Machine-learning estimates, not calculations

At the surrogate HSE level, W_Hf-C_i in HfO2 (Pca2_1, No. 29) shows a binding energy (positive if they attract) (W_Hf(-6) + C_i(-2) → W_Hf–C_i(-8)) of -0.11 eV.